compound	theory	remark	result
non-crystalline aluminum silicon lanthanum oxide (Al₀.₆₅Si₀.₃La₀.₀₅O₁.₆₅)	ML-hybrid DFT (HSE06)	a learned potential made the glass	estimated gap with tail states 5.5 eV
amorphous Si66Sc16Ta9Ti9 oxide	ML-hybrid DFT (HSE06)	a learned potential made the glass	estimated gap with tail states 4.9 eV
amorphous As19Ge5Te57S19	ML-hybrid DFT (HSE06)	a learned potential made the glass	estimated gap without tail states 1.5 eV
non-crystalline SiS₉	ML-hybrid DFT (HSE06)	a learned potential made the glass	estimated gap without tail states 3.4 eV
non-crystalline Ga-La-O (cation ratio Ga:La = 53:47)	ML-DFT (r2SCAN)	a learned potential made the glass	estimated gap with tail states 3.7 eV
non-crystalline YSiAlTiON (19.2 at.% Y, 13.6 at.% Si, 5.2 at.% Al, 2 at.% Ti, 44.4 at.% O and 15.6 at.% N)	ML-hybrid DFT (HSE06)	a learned potential made the glass	estimated gap with tail states 3.9 eV
non-crystalline S-Si-As (11 at.% Si and 7 at.% As, balance S)	ML-r2SCAN+D3	a learned potential made the glass	estimated gap without tail states 2.5 eV
amorphous Se71Al26Y3 oxide	ML-hybrid DFT (HSE06)	a learned potential made the glass	estimated gap with tail states 4.6 eV
amorphous Si60W21Y19 oxynitride with 30% N	ML-DFT (r2SCAN)	a learned potential made the glass	estimated gap with tail states 2.6 eV
amorphous Se86Ti14 oxide	ML-DFT (r2SCAN)	a learned potential made the glass	estimated gap with tail states 2.8 eV
amorphous Ge42Sb16Se21Te21	ML-r2SCAN+D3	a learned potential made the glass	estimated gap without tail states 1.1 eV
non-crystalline silicon yttrium aluminum oxide (Si₀.₄₆Y₀.₃₄Al₀.₂O₁.₇₃)	ML-hybrid DFT (HSE06)	a learned potential made the glass	estimated gap with tail states 5.7 eV
non-crystalline As-Ge-Al (26 at.% Ge and 9 at.% Al, balance As)	ML-hybrid DFT (HSE06)	a learned potential made the glass	estimated gap without tail states 1.8 eV
amorphous Ta45Si35La20 oxynitride with 22% N	ML-hybrid DFT (HSE06)	a learned potential made the glass	estimated gap with tail states 3.8 eV
non-crystalline S-Ge-Te-Sb (16 at.% Ge, 15 at.% Te and 10 at.% Sb, balance S)	ML-r2SCAN+D3	a learned potential made the glass	estimated gap without tail states 1.7 eV
a-Ga-Sc (9 at.% Sc, balance Ga)	ML-r2SCAN+D3	a learned potential made the glass	estimated gap without tail states 2.0 eV
non-crystalline SiYTaON (21.9 at.% Si, 7.3 at.% Y, 5.6 at.% Ta, 58.8 at.% O and 6.5 at.% N)	ML-DFT (r2SCAN)	a learned potential made the glass	estimated gap with tail states 3.5 eV
amorphous Si56Ti27Mg17 oxynitride with 23% N	ML-hybrid DFT (HSE06)	a learned potential made the glass	estimated gap with tail states 3.3 eV
non-crystalline Si-Al-La-O (cation ratio Si:Al:La = 85:11:4)	ML-DFT (r2SCAN)	a learned potential made the glass	estimated gap with tail states 4.7 eV
non-crystalline S-Si-Ga-Ge (23 at.% Si, 15 at.% Ga and 3 at.% Ge, balance S)	ML-r2SCAN+D3	a learned potential made the glass	estimated gap without tail states 2.4 eV
non-crystalline TaLaON (25.5 at.% Ta, 9.4 at.% La, 39 at.% O and 26 at.% N)	ML-hybrid DFT (HSE06)	a learned potential made the glass	estimated gap with tail states 3.4 eV
non-crystalline As-Te-Si-Ge (34 at.% Te, 12 at.% Si and 9 at.% Ge, balance As)	ML-hybrid DFT (HSE06)	a learned potential made the glass	estimated gap without tail states 1.5 eV
non-crystalline S-As-Ge-Se (31 at.% As, 13 at.% Ge and 12 at.% Se, balance S)	ML-hybrid DFT (HSE06)	a learned potential made the glass	estimated gap without tail states 2.6 eV
amorphous Si58Ti35Al7 oxynitride with 17% N	ML-hybrid DFT (HSE06)	a learned potential made the glass	estimated gap with tail states 3.3 eV